ML-r2SCAN+rVV10 predicts that a-Zn<sub>0.39</sub>Na<sub>0.25</sub>Si<sub>0.21</sub>Ga<sub>0.15</sub>O<sub>x</sub> (remark: a learned potential made the glass) has an energy of formation of -2.15 eV/atom.

ML-r2SCAN gives Fe–Hf–P metallic glass (61 at.% Fe, 15 at.% Hf and 24 at.% P) (remark: a learned potential made the glass) an energy of formation of -0.32 eV/atom.

ML-r2SCAN+rVV10 gives amorphous Ge44Fe20Si19Al17 oxide (remark: a learned potential made the glass) an energy of formation of -2.25 eV/atom.

ML-r2SCAN+rVV10 gives amorphous Nb47Bi38Hf9Se6 oxide (remark: a learned potential made the glass) an energy of formation of -2.40 eV/atom.